Regarding Al₂Cr₂Ag₂Te₇, its ML-estimated transverse speed of sound is 1.64 km s⁻¹.